Surrogate-model predictions

wurtzite AlN (space group P63mc), Si(Al)–Fe(i) pair / ML-predicted HSE / binding energy Eb (Fermi energy at the conduction band edge, positive means attraction): 1.2 eV
cubic CdTe, Be(Cd)–Li(Cd) pair / ML-estimated HSE / binding energy Eb (neutral pair from neutral constituents, positive means attraction): 0.02 eV
HfO2 (space group Pca21), K(Hf)–Mo(Hf) pair / estimated HSE / binding energy Eb ((K(Hf)-Mo(Hf)) (q = -6) from K(Hf) (q = -3) + Mo(Hf) (q = -3), positive means attraction): -1.04 eV
wurtzite ZnO (space group P63mc), Sn(Zn)–Cr(i) pair / ML-predicted HSE / binding energy Eb (neutral pair from neutral constituents, positive means attraction): 0.65 eV
monoclinic ZrO2, carbon diffusing interstitially, neutral / ML-estimated r²SCAN / migration barrier: 2.12 eV
corundum Al2O3, V(O)-mediated P(O) diffusion, -1 charge state / surrogate HSE / migration barrier: 4.96 eV
4H-SiC, Be(Si)–N(i) pair / surrogate HSE (remark: shallow levels aren't counted) / (0/-) defect level above the top of the valence band: 1.41 eV
zinc-blende SiGe (space group F-43m), C on Si's site next to interstitial Na, an ordered alloy / ML-estimated HSE / binding energy Eb (Fermi energy at the conduction band edge, positive means attraction): 0.03 eV
tetragonal SrTiO3 (space group I4/mcm), C on Ti's site next to Sn on Sr's site / estimated HSE (remark: shallow levels aren't counted) / (2+/0) defect level above the top of the valence band: 2.63 eV
zinc-blende AlAs, Cl(As)–Nb(Al) pair / ML-predicted HSE (remark: shallow levels aren't counted) / (+/0) defect level above the top of the valence band: 1.48 eV
β-Ga2O3 (space group C2/m), Cd on Ga's site next to N on O's site / ML-estimated HSE / binding energy Eb ((Cd(Ga)-N(O)) (q = -1) from Cd(Ga) (q = -1) + N(O) (q = 0), positive means attraction): -0.12 eV
ZnTe (space group F-43m), As migration by the vacancy mechanism, zinc-blende, on Te's site, paired with a vacancy of Te, charge +1 / surrogate r²SCAN / migration barrier: 1.56 eV
c-Si, Be(Si)–Pd(Si) pair / surrogate HSE / binding energy Eb ((Be(Si)-Pd(Si)) (q = -2) from Be(Si) (q = -2) + Pd(Si) (q = 0), positive means attraction): 0.5 eV
fluorite-type NiSi2, V(Ni)-mediated F(Ni) diffusion / ML-estimated r²SCAN / migration barrier: 2.77 eV
2H-MoS2 (space group P63/mmc), Cl on S's site next to F on S's site / estimated HSE (remark: shallow levels aren't counted) / (0/-) defect level above the top of the valence band: 1.39 eV
cuprite (Cu2O), V(Cu)–Cr(i) pair / ML-predicted HSE / binding energy Eb ((V(Cu)-Cr(i)) (q = 0) from V(Cu) (q = -1) + Cr(i) (q = +1), positive means attraction): 1.95 eV
hexagonal La2O3, Zn(La)–V(O) pair / ML-HSE / binding energy Eb ((Zn(La)-V(O)) (q = -1) from Zn(La) (q = -1) + V(O) (q = 0), positive means attraction): 0.61 eV
C (space group Fd-3m), Se(C)–Li(i) pair / estimated HSE / binding energy Eb ((Se(C)-Li(i)) (q = -1) from Se(C) (q = 0) + Li(i) (q = -1), positive means attraction): 2.57 eV
zinc-blende GaP (space group F-43m), Mn on Ga's site next to a vacancy of Ga / estimated HSE (remark: shallow levels aren't counted) / (2-/3-) defect level above the top of the valence band: 1.14 eV
ordered Hf0.5Zr0.5O2 (space group Pc), Y(Zr)–V(Hf) pair, an ordered alloy / estimated HSE / binding energy Eb ((Y(Zr)-V(Hf)) (q = +1) from Y(Zr) (q = +1) + V(Hf) (q = 0), positive means attraction): 1.23 eV
bixbyite Y2O3, tungsten diffusing interstitially, +3 charge state / surrogate r²SCAN / migration barrier: 2.25 eV
zircon-type ZrSiO4, Mo(Zr)–Y(Zr) pair / ML-predicted HSE / binding energy Eb (neutral pair from neutral constituents, positive means attraction): 3.57 eV
2H-WSe2, In(W)–O(Se) pair / estimated HSE / binding energy Eb (Fermi energy at mid-gap, positive means attraction): 0.4 eV
bulk 2H-WS2, bromine diffusing interstitially, -1 charge state / surrogate r²SCAN / migration barrier: 0.94 eV